However they are worded, all statements below give machine-learned estimates of the named method's results, not calculations or measurements. Some random noise has been added.

Note that the estimated r2SCAN+rVV10 impurity-modified work of separation for the NiAl(110)-on-rock salt-type HfN(001) interface carrying a sheet density of 7.6e14 O atoms per cm² (remark: this method has passed no lab check, and failed one on pairs that react) is about 1.6 J/m².
For the relaxed work of adhesion of Pb(111) bonded to Ti-ended Mn5Si3-type Ti5Si3(10-11) with F impurities at 7.4e14 cm⁻² in between (remark: not checked against measurements), estimated r2SCAN yields about 0.1 J/m2.
With estimated r2SCAN, the relaxed separation work (lower of the values for leaving the impurity on the film or on the substrate) for Rh(001) in contact with tetragonal zirconia-type HfO2(101) across an interface containing an amount of H equivalent to 0.40 ML (remark: not checked against measurements) is about 0.8 J/m².
We report the estimated r2SCAN relaxed separation work for Sn(100) in contact with fluorite-type CoSi2(110) across an interface containing 1 ML of H (remark: not checked against measurements) as 0.47 J/m2.
For a system consisting of Ru(0001) in contact with α-cristobalite-type SiO2(101) across an interface containing F at a dose of 3.7e14 cm^-2 (remark: this method failed a lab check: a work of adhesion's change between two substrates), the estimated r2SCAN+rVV10 work of separation after relaxation is 0.9 J/m².
